Calculated results with some random noise added

When Si-site Al paired with C-site N (AlSi–NC) in 3C-CSi (F-43m, no. 216) is calculated with approximate HSE (remark: Al_Si(0) may not be converged), the binding energy (positive if they attract) (Fermi level at the valence band's top) is 0.99 eV.